Machine-learning estimates, not calculations

At the surrogate r2SCAN+rVV10 level, Pm-3m MgAg(100) on P-3m1 Pr2O2S(01-11) (remark: this method failed a lab check: work of separation) shows a separation work of 0.8 J m⁻².
According to surrogate r2SCAN+rVV10, CaTiO<sub>3</sub>(010)/cubic C(100) has a separation work of 3.1 J m⁻².
At the surrogate r2SCAN+rVV10 level, Na(110)/Mo<sub>3</sub>Si(111) shows a separation work of 1.4 J m⁻².
At the surrogate r2SCAN+rVV10 level, Ti<sub>3</sub>AlC(100)/KF(100) (remark: this method failed a lab check: work of separation) shows a separation work of 0.5 J m⁻².
At the surrogate r2SCAN+rVV10 level, FePt(001)/Pd<sub>2</sub>Ge(10-10) shows a separation work of 3.8 J m⁻².
According to surrogate r2SCAN+rVV10, Li<sub>2</sub>O(111)/NiTiO<sub>3</sub>(0001) has a separation work of 1.7 J m⁻².
At the surrogate r2SCAN+rVV10 level, FeNi<sub>3</sub>(100)/IrF<sub>3</sub>(10-14) (remark: this method failed a lab check: work of separation) shows a separation work of 3.2 J m⁻².
According to surrogate r2SCAN+rVV10, Nb<sub>2</sub>B<sub>3</sub>(111)/cubic TaN(100) has a separation work of 3.3 J m⁻².